These calculated values have been blurred a little, so none is exact

wurtzite GaN [P63mc], complex of C at a N site and Sn at a Ga site / approximate HSE06 / position of the +1/0 level above the VBM: 0.1 eV
3C-SiC, complex of N replacing a C atom and an O_C substitution / approximate HSE06 / +2/+1 charge-state transition energy above the VBM: 1.9 eV
monoclinic HfO2, W substituting for Hf paired with a V_Hf vacancy / approximate HSE06 (remark: W_Hf–v_Hf can rearrange into a lower defect) / ε(-2/-3) − E_V: 4.07 eV
diamond cubic Si, complex of Ga substituting for Si and Au occupying one Si site at nearest-neighbour separation / approximate HSE06 / (-1/-2) level measured from the valence band maximum: 1.01 eV
MgO [Fm-3m], vacant Mg site and the Na_Mg substitutional defect side by side / approximate HSE06 / transition level above valence band (-2/-3): 1.49 eV
monoclinic ZrO2 [P21/c], vacant O site paired with C on the O sublattice at nearest-neighbour distance / approximate HSE06 / -1/-2 thermodynamic level (from VBM): 4.42 eV
hexagonal La2O3 [P-3m1], substitutional N on the O sublattice paired with N replacing an O atom / approximate HSE06 (remark: a level of N_O–N_O may be missing) / transition level above valence band (+3/+2): 2.28 eV
zinc-blende InP, nearest-neighbour configuration of an empty P lattice site and substitutional Si on the In site / approximate HSE06 / ε(+1/0) referenced to the valence band edge: 0.65 eV